Estimated by a model fitted to DFT

Compound; Symmetry; Case; Theory; Migration barrier [eV]
SiC; F-43m; Hf migration by the interstitial mechanism, 3C, charge 0; ML-HSE; 1.67